Estimated by a model fitted to DFT

P-3m1 Zr5Te6(10-10)/Fm-3m Co2MnGe(111) interface
functional: ML-estimated r2SCAN+rVV10
work of separation: 2.71 J/m²

Fm-3m YH2(111) on Fm-3m Al(100)
functional: ML-estimated r2SCAN+rVV10
work of separation: 1.51 J/m²

P4/mmm K2PdCl4(111)/R-3m TlBiS2(10-11) interface
functional: ML-estimated r2SCAN+rVV10
work of separation: 0.44 J/m²

Pt(111) on PbWO4(001) (scheelite structure)
functional: ML-estimated r2SCAN+rVV10
remark: this method failed a lab check: a work of adhesion's change between two substrates
work of separation: 0.77 J/m²

P63mc GaN(10-10) on Pmmm KAuO2(011)
functional: ML-estimated r2SCAN+rVV10
work of separation: 1.18 J/m²

P63/mmc MoS2(0001)/Pnma ThS2(001) interface
functional: ML-estimated r2SCAN+rVV10
work of separation: 0.4 J/m²

Pm-3m SrTl(110)/Pnnm CrB4(100) interface
functional: ML-estimated r2SCAN+rVV10
work of separation: 2.35 J/m²

P212121 BaSiO3(001)/I-42d AgGaSe2(101) interface
functional: ML-estimated r2SCAN+rVV10
work of separation: 0.46 J/m²

R-3m RbLuSe2(11-20)/Fm-3m ThO2(111) interface
functional: ML-estimated r2SCAN+rVV10
work of separation: 0.72 J/m²

F-43m GaP(111)B/Fm-3m Cs2TeCl6(111) interface
functional: ML-estimated r2SCAN+rVV10
work of separation: 0.45 J/m²

P-6m2 LiPd(10-10)/Cmcm InPO4(001) interface
functional: ML-estimated r2SCAN+rVV10
remark: this method failed a lab check: work of separation
work of separation: 1.81 J/m²

P63/mmc Ti(0001)/Fm-3m KH(100) interface
functional: ML-estimated r2SCAN+rVV10
remark: this method failed a lab check: work of separation
work of separation: 0.81 J/m²

P63/mmc AgAlO2(10-10)/F-43m ZnSe(110) interface
functional: ML-estimated r2SCAN+rVV10
work of separation: 0.57 J/m²

R-3c Ti2O3(11-20)/Fm-3m Mg2Sn(111) interface
functional: ML-estimated r2SCAN+rVV10
remark: this method failed a lab check: work of separation
work of separation: 0.78 J/m²

Pm-3m SrMg(110)/I4/mmm TiH2(101) interface
functional: ML-estimated r2SCAN+rVV10
work of separation: 1.33 J/m²

film of Rh(001) on C54-structured TiSi2(001)
functional: ML-estimated r2SCAN+rVV10
remark: this method has passed no lab check, and failed one on pairs that react
work of separation: 5.34 J/m²